# Machine-learning estimates for known or invented materials

Compound	Space group	Case	Method	Result
Ba7LaGeSb7P8	C2	-	ML-DFT-r2SCAN	volume 32.3 Å³/atom
Ba3In4O9	P-1	neutral Ba vacancy (VBa), Ba-rich chemical potentials	ML-DFT-r2SCAN	change of net moment 0.65 μB
Cs4SiI3	I-43m	-	ML-r2SCAN+rVV10	vibrational free energy (50 K) 10.1 meV/atom
ZnMg(SeO4)2	P2_1/c	-	ML-DFT-r2SCAN	highest longitudinal phonon frequency at gamma 984 cm-1
Fe3RhZn2	Cmmm	-	ML-DFT-r2SCAN	spin polarisation at Fermi level -36 %
Hg2IFCl2	C2/m	-	ML-r2SCAN+U+rVV10 shifted to the HSE06 gap	onset of direct absorption at 10 per μm 4.01 eV
Cr2Ir3Cu	P4/mmm	-	ML-DFT-r2SCAN	elastic constant (C12) 127 GPa
ZrTiMo	Imma	-	ML-r2SCAN+D4	volume 18.4 Å³/atom